Formula	Space group	Case	Method	Remark	Result
BaZnSnS4	Fdd2	Mn on Zn's site, in the growth that favours it most	ML-r²SCAN+rVV10 with HSE06 band edges	further charges may be stable	defect formation energy at mid-gap 0.0 eV
CuZn(110)/monolayer GeSe contact	-	-	ML-r²SCAN+rVV10	-	unrelaxed separation energy per unit area 1.1 J m⁻²